# Predictions of a model fitted to DFT

With ML-DFT-r2SCAN, we obtain for the (11-20) surface plane of GeO2 (P63/mmc, no. 194) an E_vac − E_VBM of 8.1 eV.